A fitted model's guesses for real and hypothetical materials:

## YZnAsO (space group P4/nmm), (001) surface, from the bulk band edges
ML-DFT (r2SCAN) results
ionization potential: 4.79 eV

## Nd2Be2Cd9Te14 (space group Fd-3m), (111) surface, from the bulk band edges
ML-r2SCAN+rVV10 results
remark: 4f levels left out
ionization potential: 5.39 eV

## Zn2Ti2SnO7 (space group Cmcm), (111)-oriented surface, from the bulk band edges
ML-DFT (r2SCAN) results
ionization potential: 5.80 eV

## InGeSe3 (space group R-3), (5-4-13)-oriented surface, from the bulk band edges
ML-r2SCAN+rVV10 results
ionization potential: 5.99 eV

## Bi2Ge2S5 (space group P-3m1), (0001)-oriented surface, from the bulk band edges
ML-hybrid DFT (HSE06) results
ionization potential: 6.01 eV

## Gd2Ge2O7 (space group C2/m), (010)-oriented surface, from the bulk band edges
ML-DFT (r2SCAN) results
ionization potential: 5.73 eV

## Al3AcO7 (space group P-1), (001) surface, from the bulk band edges
ML-hybrid DFT (HSE06) results
ionization potential: 6.85 eV

## SrY2Cu2O6 (space group I4/mmm), (321)-oriented surface, from the bulk band edges
ML-r2SCAN+U results
ionization potential: 4.60 eV